Output of a DFT surrogate for materials that may not exist (not first-principles results)

With ML-r²SCAN, we obtain for trigonal NdO6SbSn (space group P312) an ε_elec from r2SCAN of 3.69.
Calculations on Rb3Lu2Cl9 (space group R-3c) with ML-r2SCAN and r2SCAN+rVV10 yield a clamped-ion dielectric permittivity ε(∞) of 2.75.
With ML-HSE, we obtain for monoclinic N3SrTiY (space group C2/c) a clamped-ion dielectric permittivity ε(∞) of 6.18.
Calculations on monoclinic BaHfSbScTe6 (space group Pc) with ML-HSEsol yield a clamped-ion dielectric permittivity ε(∞) of 11.8.
With ML-HSE, we obtain for tetragonal CdO4Sb2 (space group P42/mbc) a clamped-ion dielectric permittivity ε(∞) of 4.13.
With ML-r²SCAN, we obtain for trigonal Ba2F7La (space group P3m1) a clamped-ion dielectric permittivity ε(∞) of 2.52.
With ML-HSE, we obtain for monoclinic Cl6IrMo3Nd10O20 (space group P21) a clamped-ion dielectric permittivity ε(∞) of 4.43.
Calculations on Y7As3Se6 (space group P-31m) with ML-r²SCAN yield an ε_elec from r2SCAN of 8.3.
Calculations on triclinic TlC3H2S (space group P-1) with ML-r²SCAN yield an ε_elec from r2SCAN of 4.97.
With ML-r²SCAN, we obtain for BeAl2SiN4 (space group Pc) an ε_elec from r2SCAN of 4.21.
Calculations on triclinic Se9Ta2 (space group P-1) with ML-r2SCAN and r2SCAN+rVV10 yield a clamped-ion dielectric permittivity ε(∞) of 8.6.
Calculations on orthorhombic Ag2CaS2SiTe2 (space group Fmm2) with ML-HSE yield a clamped-ion dielectric permittivity ε(∞) of 6.67.
Calculations on monoclinic BaHgO5Se (space group Pm) with ML-r²SCAN yield a clamped-ion dielectric permittivity ε(∞) of 3.37.
Calculations on rhombohedral manganous chloride (space group R-3m) with ML-HSE yield a clamped-ion dielectric permittivity ε(∞) of 3.16.
With ML-r²SCAN, we obtain for tetragonal AgBaFS (space group P4/nmm) an ε_elec from r2SCAN of 4.71.
With ML-r²SCAN, we obtain for triclinic Ba3Ca3O10Zr2 (space group P1) a clamped-ion dielectric permittivity ε(∞) of 3.94.
Calculations on orthorhombic Ba3Cr2La2O15Sn3 (space group Cmmm) with ML-HSE yield a clamped-ion dielectric permittivity ε(∞) of 4.36.
Calculations on monoclinic K4O10Rb3Rh (space group C2/m) with ML-r²SCAN yield a clamped-ion dielectric permittivity ε(∞) of 3.74.
With ML-HSE, we obtain for orthorhombic O5Sc2Si (space group Pbca) a clamped-ion dielectric permittivity ε(∞) of 3.42.
Calculations on triclinic Al2As2GaNSi8 (space group P1) with ML-r2SCANh yield a clamped-ion dielectric permittivity ε(∞) of 10.4.
With ML-HSE06, on the structure from r2SCAN, we obtain for triclinic CuO10Pt2V2 (space group P-1) a clamped-ion dielectric permittivity ε(∞) of 5.91.
Calculations on rhombohedral HfK3S8Sc3 (space group R-3m) with ML-r²SCAN yield an ε_elec from r2SCAN of 5.20.
With ML-r²SCAN, we obtain for orthorhombic gallium orthotantalate (space group Imma) an ε_elec from r2SCAN of 4.23.
With ML-r²SCAN, we obtain for CaTiGe2O6 (space group P21/c) an ε_elec from r2SCAN of 4.30.
Calculations on tetragonal Ba3Bi2Nd2O12Sr (space group P-4m2) with ML-r²SCAN yield an ε_elec from r2SCAN of 4.34.
Calculations on orthorhombic AlF6RbV (space group Imma) with ML-r2SCAN+U and HSE06 yield a clamped-ion dielectric permittivity ε(∞) of 2.03.
Calculations on NdNbO4 (space group I41/amd) with ML-HSE yield a clamped-ion dielectric permittivity ε(∞) of 3.52.
With ML-r²SCAN, we obtain for orthorhombic C3Cs4O11U (space group Cmcm) an ε_elec from r2SCAN of 2.60.
With ML-HSE06, on the structure from r2SCAN+rVV10, we obtain for BaSnS2 (space group P4/nmm) an electronic contribution to the relative permittivity at the HSE06 level of 9.8.
Calculations on Rb2TiRhF9 (space group P42/mnm) with ML-r2SCAN0 yield a clamped-ion dielectric permittivity ε(∞) of 2.21.
With ML-r2SCANh, we obtain for tetragonal indium orthotantalate (space group I41/a) a clamped-ion dielectric permittivity ε(∞) of 4.52.
With ML-r2SCAN+U+rVV10 and HSE06, we obtain for GaVSe3 (space group Pnma) a clamped-ion dielectric permittivity ε(∞) of 7.64.